Machine-learning estimates (not first-principles results):

## Sr3GaN3 (001) surface [P2_1/c]
an ML model of the study of adsorption in HSE06 (starting from r2SCAN+rVV10's structures) results
adsorption energy of S by HSE06: -1.9 eV

## Cu3Au(111) contact to 1L-InSe
ML-r2SCAN+rVV10 results
unrelaxed work of separation: 0.7 J/m²

## YH2Cl [R-3m]
ML-r2SCAN+rVV10 results
hole mass: 0.30 m_e

## C6H4CdSb2O4S3 [P2_12_12_1]
ML-r2SCAN+rVV10 results
hole mass: 4 m_e